Neural-network predictions for known or invented materials:

With ML-r²SCAN, we obtain for Ta3SiC(010) in Cmcm an electron work function of 4.7 eV. Calculations on Ag2MnSnSeS3 in Cm with ML-r²SCAN yield a predicted band gap of 0.7 eV. Calculations on amorphous La38Hf35Al27 oxide with ML-r²SCAN (remark: a learned potential made the glass) yield a low-frequency dielectric constant of 19. Calculations on P and Y on each other's sites in YPtP in F-43m (charge: 0) with ML-r²SCAN yield an energy cost of swapping two nearby atoms of 5.8 eV. Calculations on C8H12ClCu in P-1 with ML-r2SCAN+rVV10 yield an isotope-pure κph at T = 300 K, averaged over directions (BTE, r2SCAN) of 1.3 W/m-K. With ML-HSE, we obtain for an Al-for-Ge substitution in melilite-type ZnBa2Ge2O7 (remark: further charges may be stable) a charge-state transition level (0/−1) referenced to the VBM of 1.2 eV. With ML-r2SCAN+rVV10, we obtain for amorphous Al2O3-TiO2 (molar ratio 83.5:16.5) (remark: a learned potential made the glass) a Young's modulus of 160 GPa. With ML-r2SCAN+rVV10, we obtain for Hg2AgBSe4 in I-4 (remark: without LO-TO splitting) a highest Γ-point phonon frequency of 538 cm⁻¹.